# Learned estimates of DFT results for real and hypothetical materials (not simulated directly)

## BiInAs₂S₆ (P-42₁m), Vac_As (q = 0) center, As-rich
ML-r2SCAN+rVV10 results
formation energy: 1.71 eV

## Sc₆Cu₄As₃PbO₆ (P-1), Vac_O (q = 0) center, O-rich
ML-r2SCAN meta-GGA results
formation energy: 6.20 eV

## ordered AgIn₀.₅Al₀.₅Se₁.₅S₀.₅ (P1), Vac_Ag (q = 0) center, Ag-rich
ML-r2SCAN meta-GGA results
formation energy: 0.76 eV

## Cu₂CoSi₂ (I4/mmm), Vac_Si (q = 0) center, Si-rich
ML-r2SCAN meta-GGA results
formation energy: 0.56 eV

## Ca3CuON2 (P4/mmm), neutral Cu vacancy, Cu-rich
ML-r2SCAN meta-GGA results
formation energy: 1.73 eV

## Na4TaNb3O12 (R3), neutral Na vacancy, Na-rich
ML-r2SCAN meta-GGA results
formation energy: 4.95 eV

## MnHf₄N₄ (I4/m), Vac_N (q = 0) center, N-rich
ML-r2SCAN meta-GGA results
formation energy: 3.61 eV

## W₂ScN₅ (P2₁/c), Vac_Sc (q = 0) center, Sc-rich
ML-r2SCAN meta-GGA results
formation energy: 9.24 eV

## Pd₅Zn₂Ti (I4/mmm), Vac_Zn (q = 0) center, Zn-rich
ML-r2SCAN meta-GGA results
formation energy: 1.85 eV

## ErFrS₂ (R-3m), Vac_Fr (q = 0) center, Fr-rich
ML-r2SCAN+rVV10 results
formation energy: 3.44 eV

## Nb₂₃Sc₂₄SmN₂₂ (P4mm), Vac_N (q = 0) center, N-rich
ML-r2SCAN meta-GGA results
formation energy: 3.48 eV

## CsSbTe2 (P-1), neutral Sb vacancy, Sb-rich
ML-r2SCAN+rVV10 results
formation energy: 1.58 eV

## Nd₂O₂Te (I4/mmm), Vac_O (q = 0) center, O-rich
ML-r2SCAN meta-GGA results
formation energy: 6.70 eV

## PdSrO₂ (Cmcm), Vac_O (q = 0) center, O-rich
ML-r2SCAN meta-GGA results
formation energy: 3.14 eV

## IrAg₆Te₂ (P-62m), Vac_Ag (q = 0) center, Ag-rich
ML-r2SCAN meta-GGA results
formation energy: -0.03 eV

## LiSr2BiTe (P21/m), neutral Te vacancy, Te-rich
ML-r2SCAN meta-GGA results
formation energy: 4.47 eV

## Al₂InAs₃ (Cc), Vac_As (q = 0) center, As-rich
ML-r2SCAN meta-GGA results
formation energy: 3.68 eV

## Ti3CrGa2N2 (P4mm), neutral N vacancy, N-rich
ML-r2SCAN meta-GGA results
formation energy: 3.51 eV

## ZnAgYP₂ (P3m1), Vac_Ag (q = 0) center, Ag-rich
ML-r2SCAN meta-GGA results
formation energy: 0.19 eV

## Au (P6₃/mmc), Vac_Au (q = 0) center, Au-rich
ML-r2SCAN meta-GGA results
formation energy: 0.45 eV

## Y2Cu3Zn2 (C2/m), neutral Zn vacancy, Zn-rich
ML-r2SCAN meta-GGA results
formation energy: 1.28 eV

## RuNb₂S₆ (Cm), Vac_Ru (q = 0) center, Ru-rich
ML-r2SCAN meta-GGA results
formation energy: 4.22 eV

## BeAg₂GeSeS₃ (Cm), Vac_Se (q = 0) center, Se-rich
ML-HSE06 hybrid DFT results
formation energy: 1.72 eV

## PbAlO₃ (P-31m), Vac_O (q = 0) center, O-rich
ML-HSE06 hybrid DFT results
formation energy: 2.32 eV